Provenance: each value below was estimated by a machine-learned model emulating the named method, and none was calculated or measured. Some random noise has been added.

If you need the interfacial work of separation for platinum(001) deposited over O at a coverage of 0.67 ML on α-cristobalite-type silica(101) (remark: this method failed a lab check: a work of adhesion's change between two substrates), surrogate r²SCAN+rVV10 gives about 0.4 J/m^2.
If you need the dopant segregation energy (positive if the dopant prefers the semiconductor interior to every interface site) for substitutional C on the Si site at the boundary between silicon(001) and a film of Ba₀.₈La₀.₂O₁.₁ (remark: an idealized interface; a learned potential made the glass), surrogate DFT-r2SCAN gives about -1.77 eV.
In the surrogate DFT-r2SCAN description of Al₃Sc(111) on Zr-terminated zirconium diboride (0001) with 0.88 ML of H trapped beneath the film (remark: not checked against measurements), the relaxed work of adhesion is 1.3 J/m^2.
If you need the binding energy (energy cost of separating the pair) for neutral pair from neutral constituents for Br on O's site next to interstitial Mn in α-Al2O3 (R-3c), surrogate DFT-HSE06 gives -1.0 eV.
